Q: What does ML-r2SCAN meta-GGA give for a neutral N vacancy in YHf8Zr12Nb6N27 [Fm-3m] (N-rich)?
A: The defect formation energy is 0.49 eV.

Q: What does ML-r2SCAN meta-GGA give for the neutral point defect V_{Te} in KSb2O4H2Te2 [R-3, #148] (Te-rich)?
A: The defect formation energy is 0.55 eV.

Task: estimate the ML-r2SCAN meta-GGA result for the neutral point defect V_{Ba} in Ba12ZnPt7 [R-3, #148] (Ba-rich).
Answer: defect formation energy 1.56 eV

Q: What does ML-r2SCAN meta-GGA give for the neutral point defect V_{O} in SrSnO3 [R3c, #161] (O-rich)?
A: The defect formation energy is 4.54 eV.

Q: What does ML-r2SCAN meta-GGA give for the neutral point defect V_{N} in SrCrN2 [Cmce, #64] (N-rich)?
A: The defect formation energy is 2.42 eV.

Task: estimate the ML-r2SCAN meta-GGA result for the neutral point defect V_{O} in AlP3O9 [P21/c, #14] (O-rich).
Answer: defect formation energy 4.10 eV

Q: What does ML-r2SCAN meta-GGA give for the neutral point defect V_{Mg} in Mg2Pt2Cu [Fdd2, #43] (Mg-rich)?
A: The defect formation energy is 2.23 eV.

Task: estimate the ML-r2SCAN meta-GGA result for the neutral point defect V_{S} in Na2Ra3HgAs2S2 [P-3m1, #164] (S-rich).
Answer: defect formation energy 4.85 eV

Q: What does ML-r2SCAN+rVV10 give for a neutral Y vacancy in InYS3 [Pnma] (Y-rich)?
A: The defect formation energy is 8.57 eV.

Q: What does ML-r2SCAN+rVV10 give for the neutral point defect V_{Fe} in Fe3NiP2 [P-62m, #189] (Fe-rich)?
A: The defect formation energy is 0.60 eV.

Task: estimate the ML-r2SCAN meta-GGA result for the neutral point defect V_{Sr} in SrPdSn3 [I4mm, #107] (Sr-rich).
Answer: defect formation energy 2.86 eV

Task: estimate the ML-r2SCAN meta-GGA result for a neutral Pd vacancy in Ni5PdS8 [F-43m] (Pd-rich).
Answer: defect formation energy 1.48 eV

Q: What does ML-r2SCAN meta-GGA give for the neutral point defect V_{Hg} in LuHgSn [P63mc, #186] (Hg-rich)?
A: The defect formation energy is 0.15 eV.

Q: What does ML-r2SCAN meta-GGA give for a neutral Y vacancy in GaY7O12 [I212121] (Y-rich)?
A: The defect formation energy is 13.73 eV.

Task: estimate the ML-r2SCAN meta-GGA result for the neutral point defect V_{Ir} in Mg2IrAu [Fm-3m, #225] (Ir-rich).
Answer: defect formation energy 0.32 eV

Q: What does ML-r2SCAN+rVV10 give for a neutral Te vacancy in LiSc2AgTe4 [P2/m] (Te-rich)?
A: The defect formation energy is 2.44 eV.

Q: What does ML-r2SCAN meta-GGA give for the neutral point defect V_{Au} in TiAuSi [Pnma, #62] (Au-rich)?
A: The defect formation energy is 0.99 eV.

Task: estimate the ML-HSE06 hybrid DFT result for the neutral point defect V_{O} in Tl2RuGe3O9 [P63/m, #176] (O-rich).
Answer: defect formation energy 2.87 eV

Task: estimate the ML-DFT (PBEsol) result for the neutral point defect V_{O} in TlBa2NbO6 [P21/c, #14] (O-rich).
Answer: defect formation energy 2.45 eV

Task: estimate the ML-r2SCAN+rVV10 result for the neutral point defect V_{N} in Zn2Al2PN5 [P3121, #152] (N-rich).
Answer: defect formation energy 4.19 eV

Task: estimate the ML-HSE06 hybrid DFT result for the neutral point defect V_{O} in Ag6RhTaO8 [P2, #3] (O-rich).
Answer: defect formation energy 1.62 eV

Q: What does ML-r2SCAN meta-GGA give for the neutral point defect V_{N} in ordered Zr2.5Ti0.5N [P2/m, #10] (N-rich)?
A: The defect formation energy is 4.37 eV.

Q: What does ML-r2SCAN meta-GGA give for the neutral point defect V_{Si} in BaAg2SiSe4 [I-42m, #121] (Si-rich)?
A: The defect formation energy is 3.06 eV.

Q: What does ML-r2SCAN meta-GGA give for a neutral Ge vacancy in Ca2MgZrGeO8 [P-1] (Ge-rich)?
A: The defect formation energy is 8.39 eV.

Q: What does ML-r2SCAN meta-GGA give for the neutral point defect V_{Cu} in Cu3PtTe4 [I-42m, #121] (Cu-rich)?
A: The defect formation energy is 0.73 eV.

Q: What does ML-r2SCAN meta-GGA give for the neutral point defect V_{O} in RhMoO2 [R-3m, #166] (O-rich)?
A: The defect formation energy is 4.06 eV.

Task: estimate the ML-r2SCAN+rVV10 result for the neutral point defect V_{Te} in YScTe2SeS [P-1, #2] (Te-rich).
Answer: defect formation energy 0.42 eV

Task: estimate the ML-r2SCAN+rVV10 result for the neutral point defect V_{Zn} in SrAgZn [C2/m, #12] (Zn-rich).
Answer: defect formation energy 0.72 eV

Task: estimate the ML-r2SCAN+rVV10 result for the neutral point defect V_{Pt} in Ba3PtSb2 [Pnma, #62] (Pt-rich).
Answer: defect formation energy 1.19 eV

Task: estimate the ML-r2SCAN meta-GGA result for a neutral O vacancy in Bi3O3Se [R-3] (O-rich).
Answer: defect formation energy 2.48 eV

Task: estimate the ML-r2SCAN meta-GGA result for a neutral S vacancy in Y2TaS5 [P-3] (S-rich).
Answer: defect formation energy 3.83 eV

Task: estimate the ML-r2SCAN meta-GGA result for the neutral point defect V_{C} in Ta3C2 [R-3c, #167] (C-rich).
Answer: defect formation energy 1.50 eV